Estimated by a model fitted to DFT

## P6₃/mmc Ti (0001)/Pm3̄m ZrRu (100)
estimated r²SCAN+rVV10 results
separation work: 5.53 J m⁻²

## I4₁/amd Mo₂N (100)/Cmcm VB (010)
estimated r²SCAN+rVV10 results
separation work: 4.83 J m⁻²

## Fd3̄m Bi₂Ru₂O₇ (111)/Fm3̄m CoSi₂ (111)
estimated r²SCAN+rVV10 results
separation work: 3.12 J m⁻²

## R3̄m PdCoO₂ (011̄5)/Fm3̄m Cs₂ZrCl₆ (100)
estimated r²SCAN+rVV10 results
remark: this method failed a lab check: work of separation
separation work: 0.58 J m⁻²

## Pm3̄m LaMg (110)/Pbam Ru₅Si₃ (110)
estimated r²SCAN+rVV10 results
separation work: 3.45 J m⁻²

## Fe (110)/Mg-terminated KMgF₃ (001) (cubic perovskite structure) interface
estimated r²SCAN+rVV10 results
remark: this method failed a lab check: a work of adhesion's change between two substrates
ideal work of separation (W_sep): 0.59 J m⁻²

## Pmc2₁ AlInN₂ (100) [wurtzite (11-20)]/Fm3̄m K₂SiF₆ (110)
estimated r²SCAN+rVV10 results
separation work: 0.5 J m⁻²

## Cmcm HfGe2(010) on Fm-3m CaSe(100)
estimated r²SCAN+rVV10 results
remark: this method failed a lab check: work of separation
separation work: 0.56 J m⁻²